Estimated by a model fitted to DFT

ML-estimated hybrid DFT (HSE06) gives Na on Al's site next to interstitial H in θ-Al2O3 (C2/m) an Eb for Na_Al²⁻ + Hᵢ¹⁻ -> (Na_Al-Hᵢ)³⁻ (energy cost of separating the pair) of -0.7 eV.
estimated hybrid DFT (HSE06) predicts that Mn on Al's site next to Sc on Al's site in wurtzite AlN (P63mc) has an Eb for Mn_Al¹⁻ + Sc_Al⁰ -> (Mn_Al-Sc_Al)¹⁻ (energy cost of separating the pair) of 0.07 eV.
ML-estimated hybrid DFT (HSE06) gives Ga on Si's site next to Lu on C's site in 4H-SiC (P63mc) an Eb for Fermi level at the conduction band minimum (energy cost of separating the pair) of -0.57 eV.
surrogate hybrid DFT (HSE06) gives a pair made of a Cd-on-Zr substitution and a C interstitial defect in m-zirconium(IV) oxide an Eb for neutral defects (energy cost of separating the pair) of 5.23 eV.
ML-hybrid DFT (HSE06) gives a pair made of a Cd-on-Sn substitution and a Ga-on-Sn substitution in tetragonal rutile tin(IV) oxide an Eb for neutral defects (energy cost of separating the pair) of 0.87 eV.
surrogate hybrid DFT (HSE06) gives a pair made of an O-on-N substitution and a Sr-on-Ga substitution in wurtzite gallium mononitride (P6₃mc) an Eb for O_N¹⁺ + Sr_Ga¹⁻ -> (O_N-Sr_Ga)⁰ (energy cost of separating the pair) of 1.26 eV.
ML-estimated hybrid DFT (HSE06) gives Te on Si's site next to vanadium (V, which isn't a vacancy) on Si's site in diamond cubic Si (Fd-3m) an Eb for Te_Si¹⁺ + vanadium_Si⁰ -> (Te_Si-vanadium_Si)¹⁺ (energy cost of separating the pair) of 1.53 eV.
estimated hybrid DFT (HSE06) gives a pair made of a Ge-on-B substitution and a H interstitial defect in cubic boron monoarsenide an Eb for neutral defects (energy cost of separating the pair) of 1.6 eV.
estimated hybrid DFT (HSE06) gives a pair made of a substitutional Be atom and a N interstitial defect in diamond (carbon) an Eb for Fermi level at the conduction band minimum (energy cost of separating the pair) of -1.21 eV.
ML-estimated hybrid DFT (HSE06) gives a pair made of a S-on-N substitution and a Sn-on-Si substitution in β-trisilicon tetranitride an Eb for neutral defects (energy cost of separating the pair) of 0.87 eV.
ML-predicted hybrid DFT (HSE06) gives a pair made of a P-on-O substitution and a H interstitial defect in monoclinic gallium sesquioxide an Eb for P_O¹⁺ + Hᵢ¹⁺ -> (P_O-Hᵢ)²⁺ (energy cost of separating the pair) of -0.1 eV.
ML-estimated hybrid DFT (HSE06) gives a pair made of a Sn-on-Ge substitution and an Y-on-Ge substitution in α-quartz germanium(IV) oxide (P3₁21) an Eb for Sn_Ge⁰ + Y_Ge¹⁺ -> (Sn_Ge-Y_Ge)¹⁺ (energy cost of separating the pair) of 0.39 eV.
ML-estimated hybrid DFT (HSE06) gives a pair made of a Na-on-La substitution and a Cr interstitial defect in rhombohedral lanthanum aluminium oxide (R3̄c) an Eb for Na_La²⁻ + Crᵢ²⁺ -> (Na_La-Crᵢ)⁰ (energy cost of separating the pair) of 1.49 eV.
ML-predicted hybrid DFT (HSE06) gives a pair made of a Na-on-Ga substitution and a Te-on-Sb substitution in zinc-blende gallium(III) antimonide (F4̄3m) an Eb for Na_Ga²⁻ + Te_Sb¹⁺ -> (Na_Ga-Te_Sb)¹⁻ (energy cost of separating the pair) of 0.87 eV.
ML-hybrid DFT (HSE06) predicts that a pair made of an As-on-Si substitution and a B-on-Si substitution in quartz (silicon(IV) oxide) (P3₂21) has an Eb for As_Si¹⁺ + B_Si¹⁻ -> (As_Si-B_Si)⁰ (energy cost of separating the pair) of 1.44 eV.
ML-predicted hybrid DFT (HSE06) gives interstitial H next to interstitial K in 2H-WS2 (P63/mmc) an Eb for neutral defects (energy cost of separating the pair) of 1.27 eV.
ML-hybrid DFT (HSE06) predicts that a pair made of a Ta-on-Hf substitution and a Cr interstitial defect in polar orthorhombic hafnium(IV) oxide (Pca2₁) has an Eb for Ta_Hf¹⁺ + Crᵢ²⁺ -> (Ta_Hf-Crᵢ)³⁺ (energy cost of separating the pair) of -0.04 eV.
ML-predicted hybrid DFT (HSE06) predicts that a pair made of an As-on-Ga antisite and a K interstitial defect in zinc-blende gallium monoarsenide (F4̄3m) has an Eb for As_Ga²⁺ + Kᵢ¹⁺ -> (As_Ga-Kᵢ)³⁺ (energy cost of separating the pair) of -0.63 eV.
ML-estimated hybrid DFT (HSE06) predicts that a pair made of a Sr-on-Hf substitution and a Te-on-O substitution in HfZrO₄ (hafnium zirconate) (Pc) (ordered alloy) has an Eb for Sr_Hf²⁻ + Te_O⁴⁺ -> (Sr_Hf-Te_O)²⁺ (energy cost of separating the pair) of 2.3 eV.
estimated hybrid DFT (HSE06) predicts that Sn on Cu's site next to interstitial H in Cu2O (Pn-3m) has an Eb for Sn_Cu¹⁺ + Hᵢ⁰ -> (Sn_Cu-Hᵢ)¹⁺ (energy cost of separating the pair) of 0.23 eV.
estimated hybrid DFT (HSE06) gives a pair made of a Re-on-Be substitution and a Ni interstitial defect in bromellite (beryllium monoxide) an Eb for Re_Be¹⁻ + Niᵢ²⁻ -> (Re_Be-Niᵢ)³⁻ (energy cost of separating the pair) of 1.49 eV.
surrogate hybrid DFT (HSE06) gives C on O's site next to Ga on Zn's site in wurtzite ZnO (P63mc) an Eb for C_O⁰ + Ga_Zn¹⁺ -> (C_O-Ga_Zn)¹⁺ (energy cost of separating the pair) of 0.18 eV.
surrogate hybrid DFT (HSE06) predicts that B on In's site next to interstitial Ni in zinc-blende InP (F-43m) has an Eb for Fermi level in the middle of the gap (energy cost of separating the pair) of 0.27 eV.
estimated hybrid DFT (HSE06) gives Zn on La's site next to Zr on La's site in hexagonal La2O3 (P-3m1) an Eb for Zn_La³⁻ + Zr_La⁰ -> (Zn_La-Zr_La)³⁻ (energy cost of separating the pair) of 0.47 eV.